Estimates, from a fitted model

For each compound: ML-estimated elastic constant C11 [GPa]; ML-estimated formation enthalpy [eV/atom]; ML-estimated volume per atom [Å³]
K2CuCl6: 22.9, -1.34, 25.6
NiCS3: 106, -0.22, 16.61
PbNi0.14Nb0.86O3: 163, -2.17, 13.77
TlZnF3: 127, -2.32, 14.24
Cr0.8Ni0.2: 277, 0.05, 11.94
Hf0.5Y0.5O1.909: 322, -3.86, 12.84
YCaO3: 212, -3.36, 14.25
InAsS4: 36.2, -0.35, 24.7